ML estimates for possibly hypothetical materials (not simulated directly).

We ran ML-r2SCAN meta-GGA on a Nb2S3(11-20) slab in R3m and found that its vacuum work function is 4.79 eV. We ran ML-r2SCAN meta-GGA on the (30-31) surface of RuSn in P6/mmm and found that its vacuum work function is 4.53 eV.